Estimates from a network trained on simulations for materials that may not exist (not simulated directly)

CaFrIO₈Pt [Ima2, #46]
functional: ML-hybrid DFT (HSE06)
estimated band gap Eg: 2.61 eV

N₂SnZn [P4̄m2, #115]
functional: ML-r2SCAN+rVV10
hole effective mass mp*: 0.91 m_0

O₁₂W₃Y₂ [P2₁3, #198]
functional: ML-r2SCAN+rVV10
hole effective mass mp*: 22.8 m_0

NiPt4S5 [Ama2], (010) surface
functional: ML-DFT (r2SCAN)
ionization potential (IP): 5.65 eV

FeHgPoTe [Pmmm, #47], (010)-oriented surface
functional: ML-r2SCAN+rVV10
surface energy: 0.30 J m⁻²

rhombohedral Sb₂Te₃(0001)/tetragonal Ba₂SnO₄(001) interface
functional: ML-r2SCAN+rVV10 with HSE06 band edges
valence-band edge of Sb₂Te₃ above that of Ba₂SnO₄: 0.87 eV

Ba₂Ge₂Te₅ [Pna2₁, #33], (010)-oriented surface
functional: ML-r2SCAN+rVV10
surface energy: 0.44 J m⁻²

MgO₆PV [I4̄, #82]
functional: ML-DFT (r2SCAN)
electron effective mass: 4.5 m_0

ZrSi contact on GaN(0001)
functional: ML-DFT (r2SCAN)
specific interfacial energy: 0.70 J m⁻²

ScPSe₄ homobilayer
functional: ML-r2SCAN+rVV10
remark: this method failed a lab check
work of separation W_sep: 0.249 J m⁻²

Ag₂HgSe₂SiTe₂ [C2, #5], H interstitial defect
functional: an ML model of the study of a defect (r2SCAN+rVV10, against HSE06's band edges)
remark: further charges may be stable
E_f(defect) at EF = (EV + EC)/2 for the most favorable chemical potentials: 1.26 eV

amorphous B₀.₇₆Mg₀.₂₁Al₀.₀₃O₁.₃₉₅
functional: ML-r2SCAN+rVV10
remark: a learned potential made the glass
tensile modulus: 54 GPa

AlIn₃P₄ [P4̄3m, #215], vacancy on the P sublattice
functional: ML-r2SCAN with HSE06 band edges
remark: further charges may be stable
E(0/-1) - E_VBM: 1.38 eV

Y2BO3N [P3m1], (11-20) surface
functional: ML-DFT (r2SCAN)
ionization potential (IP): 4.34 eV

GaPSb (Sb fraction 0.3125)–In₀.₇₅Al₀.₁₂₅Ga₀.₁₂₅As₀.₀₆₂₅P₀.₉₃₇₅ heterointerface, pseudomorphic on InP(001)
functional: ML-HSE06 + SOC
remark: this method failed a lab check
valence-band edge of GaP₀.₆₈₇₅Sb₀.₃₁₂₅ above that of In₀.₇₅Al₀.₁₂₅Ga₀.₁₂₅As₀.₀₆₂₅P₀.₉₃₇₅: 0.67 eV

Fr₄H₉Rb₅ [C2, #5]
functional: ML-r2SCAN+rVV10
modulus of rigidity: 6.8 GPa